Estimated by a model fitted to DFT

At the ML-r²SCAN+rVV10 level, Ru7B3(0001)/RbHoSe2(0001) (remark: this method failed a lab check: work of separation) shows a work per unit area to separate the interface into two free surfaces of 0.56 J/m2. At the ML-r²SCAN+rVV10 level, aluminum arsenide (110)/calcium chromate (101) shows a work per unit area to separate the interface into two free surfaces of 1 J/m2. According to ML-r²SCAN+rVV10, Ti3Se4(10-10)/nickel(II) sulfide (02-21) has a work per unit area to separate the interface into two free surfaces of 1.83 J/m2. According to ML-r²SCAN+rVV10, cobalt aluminide (110) on a B-terminated ditungsten boride (001) substrate (remark: this method has passed no lab check, and failed one on pairs that react) has a reversible work per unit area to separate the interface into two free surfaces of 4.27 J/m2.